a-As19Si13Te68 was studied in an ML model of a learned potential, where its mass density equals 5.05 g cm⁻³.
a-Ge19Sb23Te58 was studied in an ML model of a learned potential, where its mass density equals 5.81 g cm⁻³.
Within an ML model of a learned potential, a-Ta0.8Y0.16Si0.04O2.32 is found to have a mass density of 6.09 g cm⁻³.
a-Ge30S15Sb15Si20Te20 was studied in an ML model of a learned potential, where its mass density equals 4.41 g cm⁻³.
Within an ML model of a learned potential, amorphous As89Y8Mg3 oxide is found to have a mass density of 3.65 g cm⁻³.
Within an ML model of a learned potential, amorphous Al62Si34La4 oxide is found to have a mass density of 2.82 g cm⁻³.
Within an ML model of a learned potential, a-Sc0.71Si0.29OxNy (N/(N+O) = 0.24) is found to have a mass density of 3.56 g cm⁻³.
a-Si0.44Mg0.38Sc0.18OxNy (N/(N+O) = 0.31) was studied in an ML model of a learned potential, where its mass density equals 2.99 g cm⁻³.
Within an ML model of a learned potential, a-Ge11Sb22Se50Si17 is found to have a mass density of 4.23 g cm⁻³.
Within an ML model of a learned potential, amorphous La60Si30Al10 oxide is found to have a mass density of 5.02 g cm⁻³.
a-Si0.44La0.32Al0.24O1.72 was studied in an ML model of a learned potential, where its mass density equals 3.86 g cm⁻³.
Within an ML model of a learned potential, amorphous Al38Si37Ta25 oxide is found to have a mass density of 3.75 g cm⁻³.
Within an ML model of a learned potential, a-Si0.49Ta0.4La0.11OxNy (N/(N+O) = 0.19) is found to have a mass density of 5.07 g cm⁻³.
amorphous Si75Mg18Sc7 oxynitride with 35% N was studied in an ML model of a learned potential, where its mass density equals 2.74 g cm⁻³.
Within an ML model of a learned potential, a-Si0.65La0.35OxNy (N/(N+O) = 0.4) is found to have a mass density of 4.28 g cm⁻³.
Within an ML model of a learned potential, a-Si0.58Y0.33Al0.09OxNy (N/(N+O) = 0.21) is found to have a mass density of 3.55 g cm⁻³.
a-Si0.59La0.31Al0.1O1.795 was studied in an ML model of a learned potential, where its mass density equals 3.68 g cm⁻³.
a-Si0.49Al0.42Ti0.09O1.79 was studied in an ML model of a learned potential, where its mass density equals 2.49 g cm⁻³.
Within an ML model of a learned potential, amorphous Si65Al18Y17 oxide is found to have a mass density of 2.78 g cm⁻³.
Within an ML model of a learned potential, amorphous As36Sb4Te60 is found to have a mass density of 5.53 g cm⁻³.
amorphous Sb61Al35Y4 oxynitride with 40% N was studied in an ML model of a learned potential, where its mass density equals 4.74 g cm⁻³.
amorphous Ga28Sb7Se65 was studied in an ML model of a learned potential, where its mass density equals 4.71 g cm⁻³.
Within an ML model of a learned potential, a-Si0.42Sr0.36La0.22O1.53 is found to have a mass density of 4.20 g cm⁻³.
a-As10Ge17Se50Si4Te19 was studied in an ML model of a learned potential, where its mass density equals 4.28 g cm⁻³.